# Machine-learning estimates

Zr₃Hf₉N₁₆ (No. 121) by ML-DFT (r2SCAN) -> birefringence 0.096
Rb2Mn5P2S8F8 (C2/c) by ML-r2SCAN+U and HSE06 -> birefringence 0.205
PSbO₃ (No. 227) by ML-r2SCAN, of the electrons alone, at long wavelengths -> birefringence 0.014
CuCaTe (No. 129) by ML-hybrid DFT (HSE06) -> birefringence 0.074